Estimates from a network trained on simulations for possibly hypothetical materials (not calculations).

Q: What does ML-DFT-r2SCAN give for TlAg(BF4)2 [R-3]?
A: The predicted VBM–CBM gap is 4.4 eV.